README: all listed values are machine-learned estimates of what the stated method would give and should not be cited as calculations or measurements. Some random noise has been added.

Going by ML-predicted r2SCAN meta-GGA, the bulk-to-interface segregation energy for the TaIr<sub>3</sub>/Si(110) heterointerface hosting gallium substituting for Si (remark: an idealized interface) should be -0.9 eV.
Estimated binding energy for neutral defects (positive means attraction) for S on O's site next to interstitial F in alpha-SnO (P4/nmm) (ML-predicted HSE06 hybrid DFT): about 0.22 eV.
The value we adopt for the ML-predicted HSE06 hybrid DFT binding energy (positive if they attract) (between neutral defects) of the indium–carbon complex (In_Ge–C_i) in diamond-cubic Ge is 0.66 eV.
With the ML-predicted HSE06 hybrid DFT functional, the binding energy (positive if they attract) (between neutral defects) for a substitutional C dopant neighboring an interstitial vanadium atom in diamond-cubic Ge works out to about 1.39 eV.
In the case of TiAl(101)/Ti<sub>2</sub>N(101) with 8.8e14 chromium atoms per square centimetre between film and substrate (remark: not checked against measurements), the interfacial work of separation from ML-predicted r2SCAN meta-GGA is 4.16 J/m^2.
The ML-predicted r2SCAN meta-GGA functional places the interface segregation energy (lowest-energy interface site minus semiconductor bulk site) for the vanadium interstitial at the interface that Si(110) forms with Hf (remark: an idealized interface) at -3.13 eV.
In the ML-predicted HSE06 hybrid DFT description of the (W(C) + Cr(i)) complex in diamond (C), the binding energy (positive if they attract) (between neutral defects) is 4.64 eV.
Here the sequential binding energy (energy with which the preformed neutral cluster holds one further neutral interstitial) for an extra lithium atom between lattice sites attached to the vacancy-centred TeV cluster in diamond-cubic germanium is given by ML-predicted HSE06 hybrid DFT as 1.9 eV.
Applied to the bismuth-aluminum pair (Bi_Si–Al_i) in zinc-blende SiGe (long-range-ordered alloy), ML-predicted HSE06 hybrid DFT gives the binding energy for neutral pair from neutral constituents (energy cost of separating the pair) as 0.0 eV.
[ML-predicted HSE06 hybrid DFT] The pairing energy (neutral pair from neutral constituents, energy released on pairing) for a hydrogen–palladium defect pair (Hᵢ–Pdᵢ) in α-germanium is 1.01 eV.
Next is Hf(0001) deposited over 9.5 atoms of chlorine per square nanometre on polar orthorhombic hafnia-type ZrO<sub>2</sub>(210) (remark: not checked against measurements), where ML-predicted r2SCAN meta-GGA puts the impurity-modified work of separation at 0.06 J/m^2.
Our ML-predicted HSE06 hybrid DFT estimate of the binding energy (positive if they attract) (between neutral defects) for the (Mn_i + O_Ge) complex in zinc-blende SiGe (ordered alloy structure) is 2.3 eV.
In the ML-predicted r²SCAN+rVV10 description of the Ru(0001)-on-LiF(001) interface carrying 11.5 chlorine atoms per square nanometre (remark: this method failed a lab check: a work of adhesion's change between two substrates), the work of separation (relaxed separated slabs minus the joined interface, per unit area, with the impurity on its preferred side) is 0.4 J/m^2.
Next is a pair made of a La vacancy and a Mo dopant on a La site in hexagonal lanthanum oxide (P3̄m1), where ML-predicted HSE06 hybrid DFT puts the pairing energy (positive means attraction) for neutral defects at 1.5 eV.
Our ML-predicted HSE06 hybrid DFT estimate of the binding energy (positive if they attract) (between neutral defects) for Nb on Si's site next to interstitial F in 3C-SiC (F-43m) is about 2.6 eV.
As for an interface between IrSi and SiGe(001) containing an extra tantalum atom between lattice sites (remark: an idealized interface), the segregation energy (energy change on moving the dopant from inside the semiconductor to its most stable interface site) with ML-predicted r2SCAN meta-GGA comes out at about -2.1 eV.
For CuPd(110)/YVO<sub>4</sub>(100) with titanium at a coverage of 1/2 ML between film and substrate (remark: this method failed a lab check: a work of adhesion's change between two substrates), we find the ML-predicted r²SCAN+rVV10 work of separation to be 2.36 J/m^2.
Our ML-predicted HSE06 hybrid DFT estimate of the pairing energy (neutral pair from neutral constituents, > 0 is attractive) for Co_i–Pd_i in α-Ge is about 1.0 eV.
